Calculated results with some random noise added

1. α-Al2O3, Ga on Al's site next to La on Al's site: approximate HSE06 association energy for Ga_Al(0) + La_Al(+2) → Ga_Al–La_Al(+2) -0.01 eV
2. 4H-SiC, substitutional F on the C sublattice: approximate HSE06 0/-1 level, VBM-referenced 3.13 eV
3. baddeleyite (ZrO2), complex of one F atom in place of a host O atom and the C_O substitutional defect at nearest-neighbour separation: approximate HSE06 thermodynamic charge transition level (+5/-1) from the valence band 2.31 eV
4. Hf0.5Zr0.5O2 in hafnia's polar orthorhombic form, with Hf and Zr in alternate (001) planes, complex of N at a site normally held by O and substitutional N on the O site at nearest-neighbour separation: approximate HSE06 defect-pair binding energy for N_O(+1) + N_O(+1) → N_O–N_O(+2) 2.52 eV
5. HfO2 (space group Pca21), one H atom in an interstitial position in the first coordination shell of substitutional La on the Hf site: approximate HSE06 (remark: the host may rearrange around La_Hf–H_i(+2); the host may rearrange around La_Hf(+1)) binding energy of the complex formed via La_Hf(+1) + H_i(+1) → La_Hf–H_i(+2) -0.58 eV
6. β-Ga2O3, Zr on interstitial sites, q = +4: approximate r2SCAN (remark: In r2SCAN a form with the displaced host atom further from the guest, or the host further rearranged, lies up to 0.2 eV below the lowest compact form) activation energy for migration (along [0 1 0]) 1.59 eV
7. α-quartz SiO2, complex of C occupying one Si site and interstitial F at nearest-neighbour separation: approximate HSE06 (remark: C_Si–F_i(+1) can rearrange into a lower defect; C_Si–F_i can rearrange into a lower defect; F_i(+1) can rearrange into a lower defect; F_i can rearrange into a lower defect) energy lowering upon pairing, C_Si(0) + F_i(+1) → C_Si–F_i(+1) 1.8 eV